ML-r2SCAN+rVV10, against HSE06's band edges predicts that an antimony atom occupying a sulfur lattice site in triclinic As4 S29 [P1] has a defect's deepest level, from the nearer band edge of 1.15 eV. ML-r2SCAN+rVV10, against HSE06's band edges predicts that a carbon atom occupying a sulfur lattice site in rhombohedral Ge1 Mg18 S13 Se6 [R3̄] has a defect's deepest level, from the nearer band edge of 0.82 eV. ML-r2SCAN, against HSE06's band edges predicts that a hydrogen interstitial in triclinic In2 O13 Ru1 Si1 Sn3 [P1̄] has a defect's deepest level, from the nearer band edge of 0.55 eV. ML-r2SCAN, against HSE06's band edges gives a rubidium interstitial in rhombohedral ordered Ga₀.₂₅Al₁.₇₅O₃ [R3̄] a defect's deepest level, from the nearer band edge of 1.85 eV. ML-r2SCAN, against HSE06's band edges gives a cesium atom occupying an aluminum lattice site in tetragonal Al2 C1 S1 [I4̄2d] a defect's deepest level, from the nearer band edge of 0.87 eV. ML-r2SCAN, against HSE06's band edges predicts that a lithium atom occupying a zinc lattice site in orthorhombic Cd2 S3 Zn1 [Imm2] has a defect's deepest level, from the nearer band edge of 0.352 eV. ML-r2SCAN, against HSE06's band edges gives a hydrogen interstitial in triclinic Cd1 K2 O4 Pb1 [P1̄] a defect's deepest level, from the nearer band edge of 0.375 eV. ML-r2SCAN, against HSE06's band edges predicts that a chromium self-interstitial in monoclinic Ba1 Cr1 N4 Th1 [P2₁/m] has a defect's deepest level, from the nearer band edge of 1.23 eV.